Surrogate-model predictions for known or invented materials (not simulated directly):

largely disordered NiSc in contact with SiO<sub>2</sub> was studied in ML-r²SCAN (remark: a learned potential made the glass; this method failed a lab check), where its Φ<sub>m</sub>,eff equals 3.29 eV.
Within ML-r²SCAN, Ru<sub>3</sub>Ti in contact with ZrO<sub>2</sub>, interfacial oxygen 2 nm⁻² (remark: a learned potential made the glass; this method failed a lab check) is found to have a Φ<sub>m</sub>,eff of 4.30 eV.
BaZn on amorphous ZrO2 was studied in ML-r²SCAN (remark: a learned potential made the glass; this method failed a lab check), where its Φ<sub>m</sub>,eff equals 3.55 eV.
Within ML-r²SCAN, largely disordered La<sub>3</sub>Pt in contact with SiO<sub>2</sub> (remark: a learned potential made the glass; this method failed a lab check) is found to have a Φ<sub>m</sub>,eff of 3.03 eV.
Within ML-r²SCAN, crystalline ScTiN2 on amorphous ZrO2 with 2 O/nm² between them (remark: a learned potential made the glass; this method failed a lab check) is found to have a Φ<sub>m</sub>,eff of 4.20 eV.
Within ML-r²SCAN, Pt<sub>3</sub>Ti in contact with HfSiO<sub>4</sub> (remark: a learned potential made the glass; this method failed a lab check) is found to have a Φ<sub>m</sub>,eff of 4.91 eV.
Within ML-r²SCAN, Sc<sub>3</sub>V in contact with ZrO<sub>2</sub> (remark: a learned potential made the glass; this method failed a lab check) is found to have a Φ<sub>m</sub>,eff of 3.59 eV.
Within ML-r²SCAN, BiAg in contact with HfO<sub>2</sub> (remark: a learned potential made the glass; this method failed a lab check) is found to have a Φ<sub>m</sub>,eff of 4.28 eV.
BaZr on amorphous HfSiO4 was studied in ML-r²SCAN (remark: a learned potential made the glass; this method failed a lab check), where its Φ<sub>m</sub>,eff equals 3.61 eV.
crystalline Pb<sub>3</sub>MoBi<sub>4</sub> in contact with HfO<sub>2</sub> was studied in ML-r²SCAN (remark: a learned potential made the glass; this method failed a lab check), where its Φ<sub>m</sub>,eff equals 4.19 eV.
SrTi in contact with ZrO<sub>2</sub>, interfacial oxygen 2 nm⁻² was studied in ML-r²SCAN (remark: a learned potential made the glass; this method failed a lab check), where its Φ<sub>m</sub>,eff equals 3.51 eV.
crystalline SiN in contact with HfO<sub>2</sub> was studied in ML-r²SCAN (remark: a learned potential made the glass; this method failed a lab check), where its Φ<sub>m</sub>,eff equals 3.80 eV.
HfAu in contact with ZrO<sub>2</sub> was studied in ML-r²SCAN (remark: a learned potential made the glass; this method failed a lab check), where its Φ<sub>m</sub>,eff equals 3.74 eV.
Within ML-r²SCAN, crystalline V<sub>3</sub>Pb in contact with Al<sub>2</sub>O<sub>3</sub>, interfacial oxygen 7 nm⁻² (remark: a learned potential made the glass; this method failed a lab check) is found to have a Φ<sub>m</sub>,eff of 4.20 eV.
MoBe in contact with SiO<sub>2</sub> was studied in ML-r²SCAN (remark: a learned potential made the glass; this method failed a lab check), where its Φ<sub>m</sub>,eff equals 4.05 eV.
Within ML-r²SCAN, Rh<sub>3</sub>Ti in contact with HfO<sub>2</sub> (remark: a learned potential made the glass; this method failed a lab check) is found to have a Φ<sub>m</sub>,eff of 4.39 eV.
Within ML-r²SCAN, MgNb in contact with HfSiO<sub>4</sub> (remark: a learned potential made the glass; this method failed a lab check) is found to have a Φ<sub>m</sub>,eff of 3.70 eV.
Within ML-r²SCAN, PtTa on amorphous Al2O3 with 4.5 O/nm² between them (remark: a learned potential made the glass; this method failed a lab check) is found to have a Φ<sub>m</sub>,eff of 4.78 eV.
Pb<sub>3</sub>Bi in contact with HfSiO<sub>4</sub> was studied in ML-r²SCAN (remark: a learned potential made the glass; this method failed a lab check), where its Φ<sub>m</sub>,eff equals 4.25 eV.
crystalline Ni<sub>3</sub>Sc in contact with HfO<sub>2</sub> was studied in ML-r²SCAN (remark: a learned potential made the glass; this method failed a lab check), where its Φ<sub>m</sub>,eff equals 3.95 eV.
CrSi<sub>3</sub> in contact with Al<sub>2</sub>O<sub>3</sub>, interfacial oxygen 4.5 nm⁻² was studied in ML-r²SCAN (remark: a learned potential made the glass; this method failed a lab check), where its Φ<sub>m</sub>,eff equals 4.32 eV.
Be3Ru on amorphous Al2O3 with 4.5 O/nm² between them was studied in ML-r²SCAN (remark: a learned potential made the glass; this method failed a lab check), where its Φ<sub>m</sub>,eff equals 3.95 eV.
Within ML-r²SCAN, Tc<sub>3</sub>Mo in contact with Al<sub>2</sub>O<sub>3</sub>, interfacial oxygen 4.5 nm⁻² (remark: a learned potential made the glass; this method failed a lab check) is found to have a Φ<sub>m</sub>,eff of 4.72 eV.
Within ML-r²SCAN, AgTa on amorphous Al2O3 (remark: a learned potential made the glass; this method failed a lab check) is found to have a Φ<sub>m</sub>,eff of 3.92 eV.